These calculated values have been blurred a little, so none is exact.

The approximate HSE06 prediction for the top of the highest hop in which the guest moves of Zr migration by the vacancy mechanism in In2O3 (Ia-3, bixbyite, on In's site, paired with a vacancy of In, charge -2) is about 2.6 eV.
The segregation energy (from the interior of Si0.25Ge0.75) obtained with approximate HSE06 for interstitial Na at the Ge/Si0.25Ge0.75(001) interface (impurity sheet density 1.59×10¹⁴ cm⁻²) (remark: the alloy is an ordered stand-in) is -0.02 eV.
In approximate HSE06, the metastable transition level above valence band (-2/-3) associated with the sodium–vacancy complex (NaSr–VSr) in tetragonal SrTiO3 (remark: sensitive to the host's soft mode; the perfect host can distort, which the reference lacks) is about 0.09 eV.
The approximate HSE06 prediction for the transition level below conduction band (-1/-2) of a vacancy on the zirconium sublattice (VZr) in ordered Hf0.5Zr0.5O2 (No. 7, ordered alloy) (remark: the host may rearrange around v_Zr(-1); v_Zr can rearrange into a lower defect) is 3.38 eV.
If approximate PBE0 is used for the germanium–oxygen complex (Ge_Si–O_i) in alpha-quartz SiO2, the resulting transition level above valence band (-1/-2) is 4.7 eV.
The short answer is that the approximate HSE06 metastable transition level below conduction band (0/-1) for the aluminum–lutetium complex (AlHf–LuHf) in baddeleyite-type HfO2 (remark: the host may rearrange around Al_Hf–Lu_Hf(0)) is 4.16 eV.
The table lists the approximate HSE06 metastable transition level above valence band (+1/0) for Cl on O's site next to interstitial O in monoclinic ZrO2 (P21/c) (remark: Cl_O–O_i(0) has rearranged away from the named sites) as about 2.31 eV.
Approximate r2SCAN+rVV10 with HSE06 band edges | the HoHg (110)/ErNiSb (110) interface (remark: this method failed a lab check: a barrier's change between two metals on one substrate; 4f levels left out) | electron barrier | about -0.26 eV
What does approximate HSE06 give for the migration barrier (within the (0 0 1) plane) of Na migration by the interstitial mechanism in ZnO (P63mc, wurtzite, charge +1)? 1.04 eV.
With exchange and correlation described by approximate HSE06, the migration barrier (in all three dimensions) for V_Sc-mediated Ti_Sc diffusion in Sc2O3 (No. 206, bixbyite, charge state -2) is 3.10 eV.
The predicted binding energy (positive if they attract) (between neutral defects) for Ge on Si's site next to a vacancy of Si in α-quartz SiO2 (P3221) (remark: Ge_Si–v_Si can rearrange into a lower defect), using approximate HSE06, is 0.4 eV.
[approximate HSE06] The transition level above valence band (0/-1) for the magnesium–phosphorus complex (MgC–PC) in cubic diamond (C) is about 2.60 eV.
Going by approximate HSE06, the energy relative to the main interface site (in place of P, in the first atomic layer of In0.5Ga0.5P) for As substituting for P at the In0.5Al0.5P/In0.5Ga0.5P(001) heterointerface (impurity sheet density 1.55×10¹⁴ cm⁻²) should be 0.1 eV.
Applied to crystalline OsRu/Al2O3, with 2 interfacial O atoms per nm² (remark: a learned potential made the glass), approximate r²SCAN gives the unrelaxed work of separation as 1.22 J/m².
For reference, the approximate r2SCAN+rVV10 with HSE06 band edges hole barrier from the lower sheet into the upper for a bilayer with SnO on top of HfS2 (remark: this method failed a lab check: barrier for holes) is -0.99 eV.
